1. TaVSbTe6 (#143): ML-r2SCAN+rVV10 total DOS at the Fermi energy 0.29 per eV per atom